## Ba9Y2Si6S4O28 in P1, #1
ML-r2SCAN+rVV10 results
CBM effective mass: 3 mₑ